{"formula": "rhombohedral NiCl2(0001)/rhombohedral InF3(01-12) interface", "xc": "ML-r2SCAN+rVV10", "remark": "this method failed a lab check", "interfacial work of separation [J/m2]": 0.2}
{"formula": "R-3m PtCoO2(11-20) on P63/mmc MoTe2(0001)", "xc": "ML-r2SCAN+rVV10", "remark": "this method failed a lab check", "interfacial work of separation [J/m2]": 0.8}
{"formula": "TiSi2(001) [Fddd]/orthorhombic RuAl2(101) interface", "xc": "ML-r2SCAN+rVV10", "remark": "this method failed a lab check", "interfacial work of separation [J/m2]": 3.3}
{"formula": "orthorhombic Bi2GeO5(100)/cubic NiSi2(110) interface, lattice match 2", "xc": "ML-r2SCAN+rVV10", "remark": "this method failed a lab check", "interfacial work of separation [J/m2]": 1.8}
{"formula": "I4/mmm OsAl2(001) on Pmc21 ScAlN2(010) [wurtzite (10-10)], fit 2", "xc": "ML-r2SCAN+rVV10", "remark": "this method failed a lab check", "interfacial work of separation [J/m2]": 2.2}
{"formula": "cubic ZnFe2O4(110)/tetragonal PdHg(101) interface", "xc": "ML-r2SCAN+rVV10", "remark": "this method failed a lab check", "interfacial work of separation [J/m2]": 1.2}
{"formula": "Fm-3m ScSe(100) on P-3m1 CaMg2Bi2(0001)", "xc": "ML-r2SCAN+rVV10", "remark": "this method failed a lab check", "interfacial work of separation [J/m2]": 0.7}
{"formula": "monoclinic Y2SiO5(11-1)/hexagonal NbAu2(11-20) interface", "xc": "ML-r2SCAN+rVV10", "remark": "this method failed a lab check", "interfacial work of separation [J/m2]": 1.7}
{"formula": "tetragonal BaCu2O2(001)/cubic SrSe(100) interface", "xc": "ML-r2SCAN+rVV10", "remark": "this method failed a lab check", "interfacial work of separation [J/m2]": 1.1}
{"formula": "trigonal MgI2(0001)/triclinic In4Sn3O12(001) interface", "xc": "ML-r2SCAN+rVV10", "remark": "this method failed a lab check", "interfacial work of separation [J/m2]": 0.3}
{"formula": "I41md NbP(103) on Fd-3m Si(111)", "xc": "ML-r2SCAN+rVV10", "remark": "this method failed a lab check", "interfacial work of separation [J/m2]": 2.4}
{"formula": "cubic Mo3Si(100)/rhombohedral BaGeF6(11-20) interface", "xc": "ML-r2SCAN+rVV10", "remark": "this method failed a lab check", "interfacial work of separation [J/m2]": 0.7}